Estimated by a model fitted to DFT

1. cubic Ca(111)/hexagonal ScB2(11-20) interface: surrogate r2SCAN+rVV10 work of separation W_sep 2.12 J/m^2
2. cubic RuAl(110)/cubic KCl(110) interface: surrogate r2SCAN+rVV10 (remark: this method failed a lab check: work of separation) work of separation W_sep 0.62 J/m^2
3. Cmcm ScGe(001) on P21/c MoO2(10-1): surrogate r2SCAN+rVV10 work of separation W_sep 2.28 J/m^2
4. hexagonal Ti3Se4(10-10)/delafossite CuCrO2(01-12) interface: surrogate r2SCAN+rVV10 (remark: this method failed a lab check: work of separation) work of separation W_sep 1.29 J/m^2
5. cubic TaN(100)/cubic V3Si(100) interface: surrogate r2SCAN+rVV10 work of separation W_sep 3.25 J/m^2
6. fcc Al(100)/cubic SnTe(100) interface: surrogate r2SCAN+rVV10 (remark: this method failed a lab check: work of separation) work of separation W_sep 0.83 J/m^2
7. P63/mmc V2AlC(0001) on Pmmn Ag3Sn(100): surrogate r2SCAN+rVV10 work of separation W_sep 3.5 J/m^2
8. Pm-3m LaPb3(100) on Pnma LaBO3(101): surrogate r2SCAN+rVV10 (remark: this method failed a lab check: work of separation) work of separation W_sep 1.19 J/m^2
9. tetragonal NdOBr(001)/tetragonal Bi2O2Se(112) interface: surrogate r2SCAN+rVV10 work of separation W_sep 0.26 J/m^2
10. hexagonal Ho(10-10)/tetragonal W2B(001) interface: surrogate r2SCAN+rVV10 work of separation W_sep 4.07 J/m^2
11. cubic RuAl(110)/antifluorite Rh2P(111) interface: surrogate r2SCAN+rVV10 work of separation W_sep 3.21 J/m^2
12. CuAu(101)/diamond-structured C(110): surrogate r2SCAN+rVV10 (remark: this method failed its lab check) work of separation W_sep 2.49 J/m^2
13. rock-salt TbAs(100)/hexagonal KSnAs(10-10) interface: surrogate r2SCAN+rVV10 (remark: this method failed a lab check: work of separation) work of separation W_sep 0.75 J/m^2
14. Bi(0001)/TiN(110): surrogate r2SCAN+rVV10 (remark: this method has passed no lab check, and failed one on pairs that react) work of separation W_sep 1.02 J/m^2
15. β′-NbRu(101)/palmierite-type Sr3V2O8(01-12) interface: surrogate r2SCAN+rVV10 (remark: this method failed a lab check: work of separation) work of separation W_sep 1.72 J/m^2
16. C15 ScNi2(110)/cubic CsPbBr3(110) interface: surrogate r2SCAN+rVV10 (remark: this method failed a lab check: work of separation) work of separation W_sep 1.34 J/m^2